{"formula": "Sr₄Au₃TaLa₂", "sg": "No. 115", "xc": "ML-r2SCAN", "shear modulus [GPa]": 14}